{"formula": "TiC(100) contact to ML InSe", "xc": "ML-r2SCAN+rVV10 with HSE06 band edges", "remark": "this method failed a lab check", "n-type barrier height [eV]": 0.49}